The following values are all machine-learning estimates of the named functional's results, rather than calculations or measurements. Some random noise has been added.

The estimated r2SCAN meta-GGA prediction for the segregation energy (negative when the best interface site is more stable than a site inside the semiconductor) of one Zr atom in an interstitial position at the buried interface of Ta₅Si₃-covered Si(111) (remark: an idealized interface) is -2.1 eV.
Going by estimated r2SCAN meta-GGA, the dopant segregation energy for an interstitial Pd atom at the Si(110) face beneath a layer of PtAl₂ (remark: an idealized interface) should be about -2.01 eV.
In the case of Zn at an interstitial site placed at the RhSb-on-Si(001) interface (remark: an idealized interface), the segregation energy (final minus initial energy as the dopant leaves the semiconductor interior for the best interface site) from estimated r2SCAN meta-GGA is -2.0 eV.
Going by estimated r2SCAN meta-GGA, the segregation energy per atom (most stable interface position minus a position inside the semiconductor) for interstitial S at the boundary between Si(001) and a film of Hf₀.₆Mg₀.₄O₁.₆ (remark: an idealized interface; a learned potential made the glass) should be -1.6 eV.
Method: estimated r2SCAN meta-GGA; property: interface segregation energy (referenced to the dopant inside the semiconductor, negative if the best interface site attracts it); structure: the Nb interstitial in the interfacial region of Cr/SiGe(110) (remark: an idealized interface); value: -2.3 eV.
As for the Ti_i defect at the interface of Si(001) with an overlayer of VRh (remark: an idealized interface), the minimum segregation energy (interface minus semiconductor interior, at the most favourable site) with estimated r2SCAN meta-GGA comes out at -2.0 eV.
Note that the estimated r2SCAN meta-GGA interface segregation energy for a single B atom replacing Si at the Si(001) face beneath a layer of NbCr₂ (relaxed from COD 1524739) (remark: an idealized interface) is -1.3 eV.
For substitutional In on the Ge site at an interface site in the OsB₂ (relaxed from COD 1510804)/Ge(001) stack (remark: an idealized interface), the interface segregation energy expected from estimated r2SCAN meta-GGA is about -0.4 eV.
The energy of segregation (dopant at the optimal interface site minus dopant in the semiconductor) that estimated r2SCAN meta-GGA assigns to one Sc atom in an interstitial position at the boundary between Si(110) and a film of SrSi (remark: an idealized interface) is -1.17 eV.
For an extra Fe atom between lattice sites at an interface site in the LaSn₃/Si(001) stack (remark: an idealized interface), estimated r2SCAN meta-GGA gives the segregation energy (minimum dopant energy over interface sites minus its energy within the semiconductor) as -1.9 eV.
The interfacial segregation energy for the IrGa/Si(110) interface with one Au atom in an interstitial position (remark: an idealized interface), according to estimated r2SCAN meta-GGA, is -2.06 eV.
The table lists the estimated r2SCAN meta-GGA interfacial segregation energy (energy at the preferred interface site, taking the semiconductor interior as zero) for substitutional S at the TiOs/Si(111) interface (remark: an idealized interface) as -1.8 eV.
Note on an interstitial Zr atom at the interface of Si(110) with an overlayer of La (remark: an idealized interface): segregation energy (final minus initial energy as the dopant leaves the semiconductor interior for the best interface site) with estimated r2SCAN meta-GGA is about -1.9 eV.
As for Ca₅Ge₃ on Ge(001) with one As atom in place of a host Ge atom at the interface (remark: an idealized interface), the segregation energy (dopant energy at the best interface site minus that inside the semiconductor) with estimated r2SCAN meta-GGA comes out at about -1.33 eV.
Within the estimated r2SCAN meta-GGA approximation, the interfacial segregation energy for substitutional N on the Si site placed at the SrO-on-SiGe(001) interface (remark: an idealized interface; a learned potential made the glass) takes the value about -1.68 eV.
Estimated r2SCAN meta-GGA | interstitial Hf in the interfacial region of RhO₂/SiGe(001) (remark: an idealized interface) | segregation energy (best interface site versus semiconductor bulk, negative values favour pile-up) | -3.9 eV
Using estimated r2SCAN meta-GGA, we find that the minimum segregation energy (interface minus semiconductor interior, at the most favourable site) for Ge substituting for Si sitting between the CoSi₂ film and the Si(111) surface (remark: an idealized interface) is 0.2 eV.
For an interstitial C atom in the interfacial region of Y₂O₃/SiGe(001) (remark: an idealized interface; a learned potential made the glass), the segregation energy (dopant energy at the best interface site minus that inside the semiconductor) expected from estimated r2SCAN meta-GGA is about -2.34 eV.
